# A fitted model's guesses for possibly hypothetical materials

formula & functional & smallest cross-interface atomic separation [angstrom] \\
\hline
Pm-3m ScRh3(111) on Pm-3m Cu3Au(111) & ML-r2SCAN+rVV10 & 2.57 \\
V3Si(100) on top of YSe(100) & ML-r2SCAN+rVV10 & 2.52 \\
Pt(110) on top of Ir3Ge7(100) & ML-r2SCAN+rVV10 & 2.40 \\
KI(100) on top of PbSe(100) & ML-r2SCAN+rVV10 & 3.41 \\
SrMg2As2(0001) on top of Cu(110), coincidence cell 2 & ML-r2SCAN+rVV10 & 2.41 \\
Sr2Si(001) on top of SnO2(110), coincidence cell 2 & ML-r2SCAN+rVV10 & 2.32 \\
MnO(100) on top of Ru(10-10), coincidence cell 2 & ML-r2SCAN+rVV10 & 2.17 \\
CaZn2As2(0001) on top of YB4(100) & ML-r2SCAN+rVV10 & 2.08 \\
PtSi(100) on top of NbAs2(001), coincidence cell 3 & ML-r2SCAN+rVV10 & 2.40 \\
Y2SiO5(10-1) on top of TiO2(110) [P42/mnm] & ML-r2SCAN+rVV10 & 1.85 \\
P6/mmm TaB2(0001) on P42/mnm MnO2(101) & ML-r2SCAN+rVV10 & 1.94 \\
RbHoS2(10-14) on top of CdTe(110) & ML-r2SCAN+rVV10 & 2.62 \\